Neural-network predictions for known or invented materials:

At the ML-r²SCAN+rVV10 level, Ba2CaTe3 [Immm, #71] (at a temperature of 300 K) shows a c-axis lattice thermal conductivity of 4 W/m·K.
According to ML-r²SCAN, MgBeGe2As4 [I-4, #82] (at a temperature of 300 K) has a c-axis lattice thermal conductivity of 21 W/m·K.
At the ML-r²SCAN+U level, Rb4CdNi3F12 [R-3m, #166] (at a temperature of 300 K) shows a c-axis lattice thermal conductivity of 2.1 W/m·K.
According to ML-r²SCAN+U, Ga3CrO6 [I-4m2, #119] (at a temperature of 300 K) has a c-axis lattice thermal conductivity of 20 W/m·K.
At the ML-r²SCAN+U level, Cs2MgO3 [Cmce] (at 300 K) shows a c-axis lattice thermal conductivity of 1.1 W/m·K.
According to ML-r²SCAN+rVV10, Sr3NdPSeBr4 [Cm, #8] (at a temperature of 300 K) has a c-axis lattice thermal conductivity of 0.8 W/m·K.
According to ML-r²SCAN, Ag8Ge4TeSe4S7 [P1] (at 300 K) has a c-axis lattice thermal conductivity of 0.4 W/m·K.
At the ML-r²SCAN+U level, MnZr2NbO8 [P21, #4] (at a temperature of 300 K) shows a c-axis lattice thermal conductivity of 4 W/m·K.
According to ML-r²SCAN, RaGeIrO6 [P312, #149] (at a temperature of 300 K) has a c-axis lattice thermal conductivity of 3.0 W/m·K.
According to ML-r²SCAN+U, MnLaNbF6 [P-31c, #163] (at a temperature of 300 K) has a c-axis lattice thermal conductivity of 1.6 W/m·K.
According to ML-r²SCAN+rVV10, GaTe (gallium(II) telluride) [P63/mmc, #194] (at a temperature of 300 K) has a c-axis lattice thermal conductivity of 1.8 W/m·K.
According to ML-r²SCAN, Li3Bi(LuO3)2 [P21/c, #14] (at a temperature of 300 K) has a c-axis lattice thermal conductivity of 2.4 W/m·K.